Machine-learning estimates, not calculations

Au, Se on the Au site paired with a Au vacancy, fcc
functional: surrogate r2SCAN
migration barrier: 0.47 eV

YF3 (space group Pnma), Au(i), q = +1, orthorhombic
functional: estimated r2SCAN
migration barrier: 1.18 eV

CaF2 (space group Fm-3m), In migration by the interstitial mechanism, fluorite-type, charge +3
functional: estimated r2SCAN
migration energy: 2.29 eV

fluorite-type CoSi2, S on the Co site paired with a Co vacancy
functional: ML-predicted r2SCAN
rate-limiting migration barrier: 2.82 eV

3C-SiC, La substituting C and migrating via a C vacancy in the +3 charge state
functional: ML-predicted HSE06
long-range migration barrier: 6.15 eV

rock-salt MgO, Cl interstitial in charge state -1
functional: ML-estimated r2SCAN
long-range migration barrier: 1.59 eV

tetragonal ZrO2, Re on interstitial sites [+3]
functional: ML-predicted r2SCAN
migration barrier: 2.23 eV

GeO2 (space group P42/mnm), interstitial W diffusion, rutile, charge +2
functional: ML-estimated r2SCAN
migration barrier: 1.99 eV

AlAs (space group F-43m), -4 state of Ta(Al) diffusing via V(Al), zinc-blende
functional: ML-r2SCAN
kinetic barrier to long-range diffusion: 2.12 eV

Sc2O3 (space group Ia-3), interstitially diffusing Cu, q = +2, bixbyite
functional: ML-predicted HSE06
migration barrier: 1.35 eV

WSe2 (space group P63/mmc), Ga migration by the interstitial mechanism, bulk 2H, charge +1
functional: ML-estimated r2SCAN
migration enthalpy: 1.39 eV

C (space group Fd-3m), Zn migration by the interstitial mechanism, diamond-cubic, charge +2
functional: estimated r2SCAN
migration energy: 0.88 eV